Machine-learning estimates for possibly hypothetical materials (not simulated directly)

Ba<sub>2</sub>BiSnTe (space group Pmmn) by ML-r²SCAN+rVV10 → unscreened plasma frequency 3.43 eV